Estimates from a network trained on simulations for real and hypothetical materials (not first-principles results):

With ML-r2SCAN+rVV10, we obtain for CuAlSnSe4 in Imma, #74 (remark: without LO-TO splitting) a highest phonon wavenumber at q = 0 (without LO–TO splitting) of 312 cm⁻¹. Calculations on a-B0.8Ta0.14Si0.06Ox with ML-r2SCAN+rVV10 (remark: a learned potential made the glass) yield a density of 3.0 g/cc. Calculations on Nb2AlC on c-BN(001) with ML-r2SCAN with HSE06 band edges (remark: this method failed a lab check) yield an electron injection barrier of 2.7 eV. Calculations on a film of P42/mnm ZnF2(110) on C2/c CaGa4O7(110) with ML-r2SCAN+rVV10 with HSE06 band edges yield a valence-band offset (ZnF2 minus CaGa4O7) of -1.4 eV. With ML-HSE06 hybrid DFT, we obtain for Ca2La2CoBi in Pmmm an estimated E_g of 0.0 eV. Calculations on Y3AlS6 in Ia-3, #206 with ML-r2SCAN0 (remark: without LO-TO splitting) yield a highest phonon wavenumber at q = 0 (without LO–TO splitting) of 381 cm⁻¹. With ML-r2SCAN with HSE06 band edges, we obtain for substitutional F on the O site (FO) in NaPr(SeO4)2 in P-1, #2 (remark: further charges may be stable; 4f levels left out) a (-1/0) acceptor level above the valence band of 2.8 eV. With ML-r2SCAN meta-GGA, we obtain for La14Cu2As6Se7 in Pmmm, #47 a compression modulus of 70 GPa.